Crystal  Space group  Theory  Refractive index at long wavelengths
LaTa3S9  #12  ML-r2SCAN shifted to the HSE06 gap  3.14